tetragonal LuYGaSbO7 (P4122)
functional: ML-HSE06
predicted E_gap: 4.73 eV

Ag2Ti4O9 (P-1)
functional: ML-PBE0
predicted E_gap: 4.07 eV

BaSnGe3O9 (Pbam)
functional: ML-HSE06
predicted E_gap: 4.34 eV

hexagonal Cs2I3O8(IO3) (P63)
functional: ML-HSE06
predicted E_gap: 4.53 eV

monoclinic In6Ga4Ni5Ge5O30 (Cm)
functional: ML-HSE06
predicted E_gap: 2.61 eV

orthorhombic lead copper titanium oxide Pb6CuTi5O17 (Pnnm)
functional: ML-HSE06
predicted E_gap: 2.75 eV

monoclinic Si2Se3 (Cm)
functional: ML-HSE06
predicted E_gap: 2.87 eV

rhombohedral lithium magnesium silicide Li2Mg3Si2 (R3m)
functional: ML-HSE06
predicted E_gap: 0.34 eV

AgAlHfTe4 (I-4)
functional: ML-HSE06
predicted E_gap: 1.85 eV

C12H22Er2O23 (P1)
functional: ML-HSE06
remark: 4f levels left out
predicted E_gap: 6.17 eV

tetragonal La3CdAg5Sn4S16 (P4/n)
functional: ML-HSE06
predicted E_gap: 2.27 eV

Ba4Sb2O (I4/mmm)
functional: ML-GW (G0W0@HSE06)
predicted E_gap: 1.61 eV

monoclinic Ca3Mg12In16Pt2Au (P2/m)
functional: ML-HSE06
predicted E_gap: 0.00 eV

tetragonal potassium scandium fluoride K5Sc3F14 (P4/mnc)
functional: ML-HSE06
predicted E_gap: 8.74 eV

HoMn2Ge2 (I-4m2)
functional: ML-HSE06
remark: 4f levels left out
predicted E_gap: 0.00 eV

orthorhombic titanium tin oxide Ti2SnO5 (Pmmn)
functional: ML-GW (G0W0@r²SCAN)
predicted E_gap: 3.29 eV

cubic francium fluoride FrF (Fm-3m)
functional: ML-HSE06
predicted E_gap: 6.26 eV

hexagonal silver tin aluminum selenide Ag2SnAl3Se6 (P-62m)
functional: ML-HSE06
predicted E_gap: 0.00 eV

monoclinic La2B6O9 (C2)
functional: ML-HSE06
predicted E_gap: 3.33 eV

triclinic cesium potassium silver chloride CsK2AgCl4 (P-1)
functional: ML-HSE06
predicted E_gap: 4.65 eV

orthorhombic LiMg6Ga2AlTe9 (C222)
functional: ML-HSE06
predicted E_gap: 1.27 eV

cubic LaAlCd9Hg3S15 (P-43m)
functional: ML-HSE06
predicted E_gap: 1.97 eV

triclinic Ga11H12P4 (P-1)
functional: ML-HSE06
predicted E_gap: 2.77 eV

monoclinic Li3Zn3OF7 (Cc)
functional: ML-HSE06
predicted E_gap: 4.52 eV

tetragonal Li2BaSiTe4 (I-42m)
functional: ML-HSE06+D3
predicted E_gap: 1.39 eV

BaCuIO6 (P312)
functional: ML-HSE06
predicted E_gap: 2.84 eV

monoclinic Y12Bi3SbO28 (C2/m)
functional: ML-HSE06
predicted E_gap: 3.08 eV

orthorhombic beryllium tin sulfide Be3SnS5 (C2221)
functional: ML-DD-r²SCANH with spin-orbit coupling
predicted E_gap: 3.22 eV

triclinic C28H18B4O4S4 (P-1)
functional: ML-HSE06
predicted E_gap: 1.73 eV

monoclinic Ge(SO4)2 (C2/c)
functional: ML-HSE06
predicted E_gap: 6.08 eV

Nd7CO10 (P-1)
functional: ML-HSE06
remark: 4f levels left out
predicted E_gap: 4.30 eV

PbCr2SnSe6 (R3)
functional: ML-HSE06
predicted E_gap: 0.12 eV